# Values estimated by a neural network for possibly hypothetical materials (not first-principles results)

With ML-r2SCAN+rVV10, we obtain for 1L antimonene/copper(110) an unrelaxed work of separation W$_{sep}$ of 1.31 J m⁻². With ML-DFT (r2SCAN), we obtain for the (110) face of Bi$_{2}$BaO$_{4}$ (space group Pnma) a surface energy γ of 0.36 J m⁻². Calculations on Fd-3m TiW(110) [bcc (110)] on F-43m InAs(110) with ML-r2SCAN+rVV10 with HSE06 band edges (remark: this method failed a lab check) yield an electron Schottky barrier of -0.54 eV. Calculations on the silica–crystalline hafnium carbide interface with ML-DFT (r2SCAN) (remark: a learned potential made the glass; this method failed a lab check) yield a Φ$_{m}$,eff of 4.30 eV. With ML-DFT (r2SCAN), we obtain for the dicalcium nitride/4H-SiC(000$\bar{1}$) interface an interface energy of 1.05 J m⁻². Calculations on Au$_{2}$Ca$_{5}$N$_{4}$ (space group P4/ncc) with ML-DFT (r2SCAN) yield a predicted energy band gap of 0.62 eV. With ML-HSE06 + spin-orbit coupling, we obtain for AlAs0.6875Sb0.3125/In0.1875Ga0.8125P on Ge(110) (remark: this method failed a lab check) a conduction band step from AlAs$_{0.6875}$Sb$_{0.3125}$ to In$_{0.1875}$Ga$_{0.8125}$P of 0.32 eV. With ML-r2SCAN+rVV10, we obtain for C$_{4}$H$_{14}$N$_{2}$O$_{6}$P$_{2}$Zn$_{2}$ (space group P2$_{1}$/c) an effective mass of a hole (m*$_{h}$) of 6.9 m_e. With an ML model of a dielectric-dependent hybrid + spin-orbit coupling, we obtain for the interface of potassium tantalate with LaAl$_{x}$Sc$_{1-x}$O$_{3}$ (x = 0.5) on a (001) KTa$_{0.5}$Sb$_{0.5}$O$_{3}$ substrate (remark: this method failed a lab check) a conduction band step from KTaO$_{3}$ to LaAl$_{0.5}$Sc$_{0.5}$O$_{3}$ of 2.60 eV. Calculations on (Li,Ta)O$_{x}$-inserted amorphous SiO$_{2}$/HfO$_{2}$ (inserted cations: 75% Li, 25% Ta) with ML-DFT (r2SCAN) (remark: a learned potential made the glass; this method failed a lab check; the HfO2 is largely crystalline) yield a shift in threshold voltage of -0.818 V. Calculations on P6/mmm TaB2(10-12) on Pnma SrCaSi(101), fit 3 with ML-r2SCAN+rVV10 (remark: this method failed a lab check) yield a work of separation (WoS) of 2.39 J m⁻². With ML-DFT (r2SCAN), we obtain for the (10$\bar{1}$7) face of Cu$_{3}$Se$_{2}$ (space group R3m) an E$_{vac}$ − E$_{F}$ of 5.26 eV. With ML-DFT (r2SCAN), we obtain for Zr in Ta at 800 K a Gibbs energy of GB segregation of -0.52 eV. Calculations on KGaH2 (space group Cmcm) with ML-DFT (r2SCAN) yield a static dielectric constant κ of 8.7. With ML-r2SCAN+rVV10, we obtain for Ga$_{16}$Nb$_{3}$Se$_{81}$ glass (remark: a learned potential made the glass) a ΔE$_{f}$ of -0.22 eV/atom. Calculations on (TeO$_{2}$)$_{0.555}$(MgO)$_{0.398}$(Ta$_{2}$O$_{5}$)$_{0.047}$ glass with ML-DFT (r2SCAN) (remark: a learned potential made the glass) yield a formation energy E$_{f}$ of -2.07 eV/atom. Calculations on InSi3Ge3Bi (space group Cmmm) with ML-DFT (r2SCAN) yield a predicted energy band gap of 0.00 eV. Calculations on P6/mmm LaCu2(0001) on Fd-3m LaRu2(110), fit 4 with ML-r2SCAN+rVV10 (remark: this method failed a lab check) yield a work of separation (WoS) of 3.41 J m⁻². Calculations on NiV3Ga4 (space group Im-3m) with ML-r2SCAN+rVV10 yield a shear modulus μ of 74 GPa. With ML-DFT (r2SCAN), we obtain for the (101) face of FeBa$_{2}$O$_{3}$Br (space group P4/nmm) (from the bulk band edges) a valence band maximum below the vacuum level of 4.54 eV. Calculations on a single antimony impurity atom in platinum (space group Fm$\bar{3}$m) with ML-DFT (r2SCAN) yield a solution enthalpy referenced to the pure solute element of -0.57 eV. With ML-DFT (r2SCAN), we obtain for the (331) face of Sn$_{3}$Mn$_{2}$BaF$_{18}$ (space group Fm$\bar{3}$m) a surface energy γ of 0.40 J m⁻². With an ML model of a dielectric-dependent hybrid + spin-orbit coupling, we obtain for the interface of sodium antimonate with YGaO$_{3}$ on a (001) SrTiO$_{3}$ substrate (remark: this method failed a lab check) a conduction band step from NaSbO$_{3}$ to YGaO$_{3}$ of 3.30 eV. Calculations on 1L molybdenum diselenide/Pt$_{3}$Sn(111) with ML-r2SCAN+rVV10 yield an unrelaxed work of separation W$_{sep}$ of 0.92 J m⁻².